Machine-learning estimates, not calculations

* 4H-SiC [P6$_{3}$mc, hexagonal], $\mathrm{Be_{Si}}$-$\mathrm{K_{i}}$ associate: ML-estimated HSE06 (remark: shallow levels aren't counted) (0/1-) level relative to the valence band maximum 0.61 eV